Predictions of a model fitted to DFT for known or invented materials (not first-principles results)

Q: What does ML-r2SCAN+rVV10 give for P3221 SiO2(10-10) on P-1 HfZrO4(110) [baddeleyite (110)] (remark: this method failed a lab check)?
A: The work per unit area to separate the interface into two free surfaces is 3.18 J/m².

Task: estimate the ML-r2SCAN result for AgGdOTe (P4/nmm).
Answer: ion-clamped dielectric constant (r²SCAN) 7.88

Q: What does ML-r2SCAN give for amorphous Sn41Hf38Si21 oxide (remark: a learned potential made the glass)?
A: The total dielectric constant (electronic + ionic) is 13.2.

Task: estimate the ML-r2SCAN result for SeAu4 (Imma).
Answer: Drude plasma energy ħΩ_p 3.51 eV

Q: What does ML-r2SCAN give for the Sr4HfMgZr2 (1 0 -1) surface (C2/c)?
A: The WF is 2.61 eV.

Task: estimate the ML-r2SCAN+rVV10 with HSE06 band edges result for SrBi2Ta2O9(100)/Cs2Se3(010).
Answer: barrier height for holes going from SrBi2Ta2O9 to Cs2Se3 -2.04 eV

Q: What does ML-r2SCAN give for Sr2InGa (P2_1/m)?
A: The estimated band-gap energy is 0.00 eV.

Task: estimate the ML-r2SCAN result for Sc6Ti4AgBiO18 (P21/c) (remark: without LO-TO splitting).
Answer: highest Γ-point phonon frequency 775 1/cm

Q: What does ML-HSE06 give for amorphous S26Se74 (remark: a learned potential made the glass)?
A: The estimated bandgap without tail states is 2.45 eV.

Q: What does ML-r2SCAN give for the La2Nb2CdGe3 (10-11) surface (R-3)?
A: The E_surf is 1.16 J/m².

Task: estimate the ML-r2SCAN result for a neutral C vacancy in ScV5C6 (C2/m) (C-rich).
Answer: defect formation enthalpy ΔHf -0.34 eV

Q: What does ML-r2SCAN give for lithium aluminum diselenide (LiAlSe2) (P2_1)?
A: The ion-clamped dielectric constant (r²SCAN) is 4.56.